Calculated results with some random noise added

Q: What does approximate r2SCAN give for vacancy-mediated Sr_Ti (V_Ti partner) in the -6 charge state in rutile TiO2 (remark: The guest and the vacancy have formal charges of one sign, so they may repel, and be kept together only by the definition)?
A: The rate-limiting migration barrier (in all three dimensions) is 2.1 eV.

Task: estimate the approximate HSE06 result for interstitial Si atoms, q = +4 in LiTaO3 (rhombohedral).
Answer: activation energy for migration (in all three dimensions) 2.09 eV

Q: What does approximate HSE06 give for Mn(i) in charge state +1 in GaSb (F-43m) (zinc-blende, unpaired electrons: 4)?
A: The energy barrier for diffusion (excluding formation) (in all three dimensions) is 0.03 eV.

Task: estimate the approximate r2SCAN result for diffusing Sn interstitials in charge state +4 in wurtzite ZnO (remark: r2SCAN's barrier changed by +0.32 eV from the smaller supercell to the larger, so it may not be converged in the cell's size; In r2SCAN another form that isn't compact lies up to 0.3 eV below the one that the barrier counts from).
Answer: energy barrier for diffusion (excluding formation) (within the (0 0 1) plane) 1.29 eV

Task: estimate the approximate r2SCAN result for K migration by the interstitial mechanism in GaAs (F-43m) (zinc-blende, charge +1).
Answer: migration barrier (in all three dimensions) 1.29 eV

Task: estimate the approximate r2SCAN result for substitutional Mo on the Ta sublattice diffusing with a Ta vacancy in Ta (bcc).
Answer: energy barrier for diffusion (excluding formation) (in all three dimensions) 1.81 eV

Q: What does approximate r2SCAN give for Cr in interstitial configuration [+3] in InGaZnO4 (P2/m) (ordered crystalline, unpaired electrons: 3) (remark: r2SCAN's barrier changed by +0.41 eV from the smaller supercell to the larger, so it may not be converged in the cell's size)?
A: The migration barrier (along [0 1 0]) is 1.28 eV.

Task: estimate the approximate r2SCAN result for P atom at an interstitial site [-1] in Hf0.5Zr0.5O2 in hafnia's polar orthorhombic form, with Hf and Zr in alternate (001) planes.
Answer: migration barrier (along [0 0 1]) 0.72 eV

Q: What does approximate HSE06 give for diffusing W interstitials in charge state 0 in Si (diamond-cubic) (remark: At the highest saddle the closed shell isn't the lowest electronic state; If the spin changes on the way, to 2 unpaired electrons, the barrier in r2SCAN could be as low as 2.33 eV; If the spin changes on the way, to 2 unpaired electrons, the barrier in HSE06 could be as low as 2.27 eV; If the spin changes on the way, to 4 unpaired electrons, the barrier in r2SCAN in the smaller cell could be as low as 2.49 eV)?
A: The migration barrier (in all three dimensions) is 2.92 eV.

Task: estimate the approximate r2SCAN result for Ti_Ag with a neighbouring V_Ag in Ag (fcc).
Answer: migration barrier (in all three dimensions) 0.62 eV

Task: estimate the approximate r2SCAN result for silicon migration by the interstitial mechanism in GaP (F-43m) (zinc-blende, charge +2).
Answer: migration barrier (in all three dimensions) 1.16 eV

Task: estimate the approximate r2SCAN result for migration of interstitial Fe in SiC (P63mc) (4H, charge +2) (remark: At the highest saddle the closed shell isn't the lowest electronic state; If the spin changes on the way, to 4 unpaired electrons, the barrier in r2SCAN could be as low as 2.48 eV; If the spin changes on the way, to 4 unpaired electrons, the barrier in HSE06 could be as low as 2.27 eV; If the spin changes on the way, to 2 unpaired electrons, the barrier in r2SCAN in the smaller cell could be as low as 2.63 eV).
Answer: migration barrier (within the (0 0 1) plane) 2.78 eV

Task: estimate the approximate r2SCAN result for interstitial Ta, q = +2 in CdTe (zinc-blende, unpaired electrons: 3) (remark: The search reached its limit of time before it had tried every likely hop, so a lower path is likelier than usual; If the spin changes on the way, to 1 unpaired electrons, the barrier in r2SCAN could be as low as 0.87 eV).
Answer: diffusion barrier (in all three dimensions) 1.24 eV

Task: estimate the approximate r2SCAN result for Pd interstitial [0] in MgO (rock-salt).
Answer: migration barrier (in all three dimensions) 0.21 eV

Q: What does approximate HSE06 give for Zn migration by the interstitial mechanism in Y3Al5O12 (Ia-3d) (garnet, charge +2)?
A: The kinetic barrier to long-range diffusion (in all three dimensions) is 0.35 eV.

Task: estimate the approximate HSE06 result for Cl migration by the vacancy mechanism in Sc2O3 (Ia-3) (bixbyite, on O's site, paired with a vacancy of O, charge +1) (remark: At the lowest form or the saddle a carrier is only weakly bound, and spreads over much of the supercell).
Answer: migration barrier (in all three dimensions) 2.89 eV